README: all listed values are machine-learned estimates of what the stated method would give and should not be cited as calculations or measurements. Some random noise has been added.

We report the surrogate hybrid DFT (HSE06) binding energy (positive if they attract) (between neutral defects) for the manganese–carbon complex (Mn_Ti–C_O) in antiferrodistortive SrTiO₃ as 2.4 eV.
Evaluating the binding energy (energy cost of separating the pair) for neutral defects for interstitial Au next to interstitial B in HfO2 (Pca21) with surrogate hybrid DFT (HSE06) gives 2.87 eV.
The surrogate hybrid DFT (HSE06) functional places the E_bind for neutral pair from neutral constituents (energy cost of separating the pair) for Si on Ge's site next to interstitial Mn in rutile GeO2 (P42/mnm) at 0.68 eV.
The surrogate hybrid DFT (HSE06) E_bind (neutral pair from neutral constituents, energy released on pairing) for a W–Br defect pair (WBe–BrO) in wurtzite beryllium oxide is 0.3 eV.
Using surrogate hybrid DFT (HSE06), we find that the E_bind for neutral pair from neutral constituents (positive if bound) for a complex of a Te-on-O substitution and a Cu-on-Zn substitution in wurtzite zinc oxide is about 1.1 eV.
At the surrogate hybrid DFT (HSE06) level, the binding energy (positive if they attract) (between neutral defects) for Sb on Zr's site next to interstitial H in monoclinic ZrO2 (P21/c) is 0.8 eV.
As for a complex of O-site Si and a Mo interstitial defect in tetragonal GeO2, the binding energy (neutral pair from neutral constituents, > 0 is attractive) with surrogate hybrid DFT (HSE06) comes out at 3.0 eV.
The surrogate hybrid DFT (HSE06) binding energy (positive if they attract) (between neutral defects) for a boron atom occupying a gallium lattice site complexed with a platinum interstitial defect in 3C-GaP is 0.7 eV.
The predicted binding energy of the complex for neutral defects (energy cost of separating the pair) for V_O-In_Ce in ceria (CeO2) (Fm-3m, No. 225), using surrogate hybrid DFT (HSE06), is 0.82 eV.
